Estimated by a model fitted to DFT

compound & theory & remark & interface separation energy [J m⁻²] \\
\hline
hexagonal C (0001)/monoclinic NbTe$_{2}$ (20$\bar{1}$) junction & surrogate r2SCAN+rVV10 & - & 0.3 \\
fcc Cu (100)/cubic HoTl (111) junction & surrogate r2SCAN+rVV10 & - & 2.4 \\
Im-3m Ta(110) on R-3 NiTiO3(0001) & surrogate r2SCAN+rVV10 & this method failed a lab check: work of separation & 2.5 \\
TiSi$_{2}$ (010) [Cmcm]/orthorhombic Pd$_{2}$B (010) junction & surrogate r2SCAN+rVV10 & - & 2.8 \\
orthorhombic KAuO$_{2}$ (011)/α-BiNbO$_{4}$ (010) junction & surrogate r2SCAN+rVV10 & - & 0.5 \\
α-V$_{3}$S (110)/cubic CoSi (100) junction & surrogate r2SCAN+rVV10 & - & 3.5 \\
γ′-Cu$_{3}$Al (100)/hexagonal Ta$_{2}$AlC (0001) junction & surrogate r2SCAN+rVV10 & - & 4.4 \\
Pm-3m Cu3Au(100) on I-43d Bi4Ge3O12(100) & surrogate r2SCAN+rVV10 & this method failed a lab check: work of separation & 1.4 \\